Surrogate-model predictions

{"compound": "hexagonal Be (0001)/orthorhombic Ca2Si (100) interface", "method": "estimated r²SCAN+rVV10", "remark": "this method failed a lab check: work of separation", "work of separation [J/m²]": 1.3}
{"compound": "tetragonal TaO2 (101)/rhombohedral KPrS2 (10-14) interface", "method": "estimated r²SCAN+rVV10", "remark": "this method failed a lab check: work of separation", "work of separation [J/m²]": 0.6}
{"compound": "hexagonal LaZn5 (10-10)/tetragonal CuGaSe2 (103) interface", "method": "estimated r²SCAN+rVV10", "remark": "this method failed a lab check: work of separation", "work of separation [J/m²]": 1.9}
{"compound": "hexagonal TaGe2 (10-10)/cubic PrCd (110) interface", "method": "estimated r²SCAN+rVV10", "work of separation [J/m²]": 2.5}
{"compound": "cubic ZnTe (111)B/cubic InP (111)A interface", "method": "estimated r²SCAN+rVV10", "work of separation [J/m²]": 1.6}
{"compound": "hexagonal V2AlC (0001)/tetragonal MnIr (110) interface", "method": "estimated r²SCAN+rVV10", "work of separation [J/m²]": 5.3}
{"compound": "hexagonal ScB2 (10-11)/cubic NbFeSb (100) interface", "method": "estimated r²SCAN+rVV10", "remark": "this method failed a lab check: work of separation", "work of separation [J/m²]": 2.7}
{"compound": "P-6m2 NbN(10-11) on P6/mmm VB2(10-11)", "method": "estimated r²SCAN+rVV10", "work of separation [J/m²]": 5.5}
{"compound": "I4/mmm Sr4P2O(001) on Fm-3m BaTe(100)", "method": "estimated r²SCAN+rVV10", "work of separation [J/m²]": 1}
{"compound": "cubic CuAu3 (110)/rhombohedral CuAlO2 (01-12) interface", "method": "estimated r²SCAN+rVV10", "remark": "this method failed a lab check: work of separation", "work of separation [J/m²]": 1.1}
{"compound": "cubic Rh2P (110)/cubic ThGe (100) interface", "method": "estimated r²SCAN+rVV10", "work of separation [J/m²]": 2.6}
{"compound": "tetragonal NiSi3P4 (102)/rhombohedral MgTiO3 (10-14) interface", "method": "estimated r²SCAN+rVV10", "work of separation [J/m²]": 1.2}
{"compound": "Ir (111)/YB-terminated YB2 (11−21) interface", "method": "estimated r²SCAN+rVV10", "remark": "this method has passed no lab check, and failed one on pairs that react", "work of separation [J/m²]": 4.6}
{"compound": "cubic Li (110)/orthorhombic Ba2ZnAs2 (110) interface", "method": "estimated r²SCAN+rVV10", "remark": "this method failed a lab check: work of separation", "work of separation [J/m²]": 0.8}
{"compound": "Ce (111)/SnO2 (101) interface", "method": "estimated r²SCAN+rVV10", "remark": "this method failed a lab check: a work of adhesion's change between two substrates", "work of separation [J/m²]": 5.9}
{"compound": "I4/mcm Nb5Ge3(101) on C2/c LaNbO4(010)", "method": "estimated r²SCAN+rVV10", "remark": "this method failed a lab check: work of separation", "work of separation [J/m²]": 1.7}